Estimates, from a fitted model

Columns: ML-estimated compression modulus [GPa]; ML-estimated energy of formation [eV/atom]; ML-estimated average atomic volume [Å³/atom]
Ni2BaSb2 (I4/mmm) 55 -0.60 23
PrPt2Al2C 169 -0.92 16.3
nickel dihydride 144 0.01 5.8
KBiMo2O8 49.0 -1.92 14.9
Tm2LiH7 62 -0.57 9.2
RhCrEu 87 -0.31 19.0
Tm0.9Mn1.1O3 168 -2.99 11.7
Mn0.8475Cs0.2825Sb 25.4 -0.30 29
FeBr2O6 27.5 -0.33 14.9
gadolinium diboride 148 -0.66 12.4
CoB7Ir2W3 334 -0.34 9.6
Os4YSi12 189 -0.41 14.6
Fe4EuCsP4 58 -0.74 18.5
Ca0.06Eu0.94O 106 -3.16 17.1
SrAl3H11 29.5 -0.19 11.1
BaYb2Te4 40.3 -1.66 35
Sn0.2B0.67N0.8 129 -0.84 9.9
SSn2P2 39.1 -0.29 23
Ge0.74V0.189P0.021O2 72 -2.01 12.8
CeB2 143 -0.70 12.8
PtMnP 136 -0.60 14.7
Li0.1CuAg0.9S 64 -0.25 17.5
Pd0.92Rh0.08 (Fm-3m) 194 0.01 14.7
EuMn9As7 52 -0.48 18.3
PtN1.99O0.01 359 0.29 9.2
Na1.9K0.1CuF4 45.5 -2.55 12.5
Sr2CdCu2Bi2O8 75 -1.68 14.5
Ag0.25Au0.75Sb2 75 -0.04 25
Fe2Ga9Sr (P6/mmm) 79 -0.27 17.5
B0.04Co0.96O2H (Pmn21) 162 -1.28 7.5
Al3.95Pb0.05SiC4 181 -0.25 11.2
Ni9SnLa2 128 -0.32 15.0